{"formula": "amorphous Al2O3–TiO2–GeO2 (35.1 mol% Al2O3, 45.9 mol% TiO2, 18.9 mol% GeO2)", "xc": "ML-r²SCAN+rVV10", "remark": "a learned potential made the glass", "ρ [g/cm3]": 3.65}